Learned estimates of DFT results for materials that may not exist (not simulated directly)

When Pt$_{4}$La$_{3}$Si$_{4}$ (space group C2/m, No. 12) is calculated with ML-DFT (r2SCAN), the solar energy absorption of an opaque layer is 46 %.